Estimates from a network trained on simulations for real and hypothetical materials (not simulated directly)

* Ba2Ni4MgAs3 (space group P-4m2, no. 115): ML-r2SCAN plasma frequency 3.2 eV